## orthorhombic Na3WO4F (Pnma, No. 62)
ML-r²SCAN results
bulk modulus K: 41.1 GPa

## monoclinic KAuH4 (C2/c, No. 15)
ML-r²SCAN results
mh*: 1.40 m0